Estimates, from a fitted model

# ML-estimated bandgap [eV]; ML-estimated bulk modulus [GPa]
orthorhombic Ho2Se3 (space group Pnma, No. 62), 1.88 70
LiBe0.2Mg0.8P, 2.26 53
Ba3Si2Sn7S14, 2.24 28.7
Cs2EuP2S6, 2.33 21.2
Ho3Bi4Pd3, 0.19 87
orthorhombic Ce0.95La0.05ScO3 (space group Pnma, No. 62), 3.33 171
SrK0.6Rb0.4SF, 4.68 40.2
rhombohedral SnNCl (space group R-3m, No. 166), 2.53 40.3
Tl2InNdSe4, 1.49 31.4
K2Cu0.97Zn0.03Cl4, 1.90 17.6
Tb2SiS5, 2.66 69
Sr0.3Pb0.7Se, 1.11 47.5
BaCa4S5, 4.08 58
monoclinic AgO3 (space group P2_1/c, No. 14), 1.73 28.6
KCuHgSiSe4, 1.72 34.7
CdSO3, 4.65 52
La0.98Sc0.02SbSe2O, 0.96 55
Cs3Sm2Br9, 4.78 14.0
W2PbS2O11, 3.51 41.2
La7.92Nd0.08Nb7S22, 0.72 88
KAlTe2, 2.66 20.0
CsPbBr1.97Cl1.03, 2.49 17.0
RbHgI1.26Br1.74, 2.81 14.6
Al4Cu2Te7, 2.07 43.6
K3LiTiS4, 2.92 20.5
Pb0.4Ba0.6S, 2.01 40.7
MgSe2 (space group Pnnm), 2.50 57
K0.8Rb0.2SbO3 (space group P6322), 3.81 73
YbEuO3, 4.16 149
Sr5Ho4Ta3N3O14, 2.85 143
Rb2CrCl2Br2, 2.20 18.0
Tl2HgZrTe4, 0.60 25.3